According to ML-r2SCAN shifted to the HSE06 gap, HfZrRh2Ge2 in I-4m2, No. 119 has a maximum theoretical PV efficiency for a 0.5-micrometer-thick absorber (direct absorption only) of 17 %.
According to ML-r2SCAN+U shifted to the HSE06 gap, Mg7Cd7MoF31 in Cmmm, No. 65 has a maximum theoretical PV efficiency for a 0.5-micrometer-thick absorber (direct absorption only) of 0 %.
At the ML-r2SCAN+rVV10 shifted to the HSE06 gap level, ScSeCl in Pnma shows a maximum theoretical PV efficiency for a 0.5-micrometer-thick absorber (direct absorption only) of 4 %.
At the ML-r2SCAN+rVV10 shifted to the HSE06 gap level, Cs2CdH2SBr6 in C2, No. 5 shows a maximum theoretical PV efficiency for a 0.5-micrometer-thick absorber (direct absorption only) of 0 %.